Values estimated by a neural network for real and hypothetical materials (not simulated directly):

compound  space group  system  theory  remark  result
In2SbAs  I-42d  As migration by the interstitial mechanism, path: the easiest  ML-r2SCAN+rVV10 on a learned potential's paths  -  migration energy barrier 0.63 eV
NbCrN contact to 6H-SiC(000-1)  -  -  ML-r2SCAN with HSE06 band edges  this method failed a lab check  Schottky barrier Φ_n 1.28 eV
Ga2SiSe  I-42d  interstitial H  an ML model of the study of a defect (r2SCAN, against HSE06's band edges)  further charges may be stable  defect formation energy at mid-gap under the most favorable growth conditions 1.65 eV
FrHBrCl  Pm  -  ML-r2SCAN+rVV10  -  predicted band gap 4.89 eV
BeZn3Te4  P-4m2  (112) surface, from the bulk band edges  ML-HSE06  -  ionisation energy 5.60 eV
amorphous Se83Si10Sb7 oxide  -  -  ML-r2SCAN+rVV10  a learned potential made the glass  formation energy per atom -1.24 eV per atom
Zr2Ti3N2  Pmc21  -  ML-r2SCAN+rVV10  -  formation energy per atom -1.24 eV per atom
AlTa13Li2O35  C2/m  -  ML-DD-RSH-CAM with spin-orbit coupling  -  predicted band gap 5.48 eV